Estimates for ideal, clean interfaces

We ran ML-predicted r2SCAN+rVV10 on δ-NbN(100)/ThRh3(100) and found that its W_sep is 3.72 J/m^2.
We ran ML-predicted r2SCAN+rVV10 on Mo2GaC(10-10)/AuSn4(001) and found that its W_sep is 1.44 J/m^2.
We ran ML-predicted r2SCAN+rVV10 on Ca(001) on a Ga2O3(010) (β-gallia structure) substrate (remark: this method failed a lab check: a work of adhesion's change between two substrates) and found that its W_sep is 3.06 J/m^2.
When NiSi2(110)/HfSiO4(101) is calculated with ML-predicted r2SCAN+rVV10 (remark: this method failed a lab check: work of separation), the W_sep is 0.86 J/m^2.